Surrogate-model predictions

3C-SiC (F-43m, no. 216), Mg-As pair (MgC–AsC) by estimated hybrid DFT (HSE06) -> binding energy (positive if they attract) (Fermi level at the valence band's top) -0.43 eV
GeO2 (P42/mnm), Ca migration by the vacancy mechanism, rutile, on Ge's site, paired with a vacancy of Ge, charge -6 by surrogate DFT (r2SCAN) -> migration barrier 2.48 eV
Ir (Fm-3m), Re migration by the vacancy mechanism, fcc, on Ir's site, paired with a vacancy of Ir by ML-predicted DFT (r2SCAN) -> migration barrier 2.65 eV
α-SnO, K-C pair (KSn–CO) by surrogate hybrid DFT (HSE06) (remark: shallow levels aren't counted) -> transition level above valence band (+3/0) 0.59 eV